Estimates, from a fitted model

For each compound: ML-estimated volume per atom [Å³]; ML-estimated highest zone-center phonon frequency [cm-1]
Ba5Zr3F22: 14.89, 565
Sr3B2N4: 16.40, 1797
NaBH3I6F5: 22.9, 1826
MgAlAg2: 16.97, 257
NaDy2IrO6: 12.16, 688
Li3TbAl3H15: 9.51, 1777
P2S3: 23.1, 557
BaMoP2O7: 14.03, 1153
H3C3Br3N4: 15.89, 3734
Zr0.85Hf0.15I4O12: 15.48, 846
Nd3SO7: 14.11, 1034
Cs2Au4Te3: 34.2, 188
LiMoTaO6: 11.44, 960
PdCl3: 23.2, 362
AgCu(SO4)F: 12.35, 1254
KPr5C2Cl10: 26.0, 565
Ba2SrGe2Se7: 30.1, 319
Li2MgP2O7: 10.88, 1179
KInS2O6: 15.31, 1083
Li2CuH4: 8.57, 1602
Ba3MnFe2O9: 13.00, 632
CaPV2O8: 12.20, 1144
RbTlCrCl7: 26.8, 360
AgFe2: 13.88, 265